Estimated by a model fitted to DFT

Task: estimate the estimated HSE06 result for the Ru-on-C substitution directly beside one B atom in place of a host C atom in 3C-SiC.
Answer: pair binding energy for a Fermi level at the conduction band's bottom 0.52 eV

Q: What does estimated HSE06 give for vacancy-mediated As_O (V_O partner), q = +3 in HfO2 (monoclinic)?
A: The energy barrier for diffusion (excluding formation) is 2.64 eV.